| formula | symmetry | theory | predicted band gap E$_{g}$ [eV] |
|---|---|---|---|
| Na$_{2}$CeBr$_{4}$F$_{2}$ | C2/m | ML-HSE06 hybrid DFT | 2.38 |
| Ba3SrBe2As4 | Pbca | ML-G0W0 with spin-orbit coupling | 1.44 |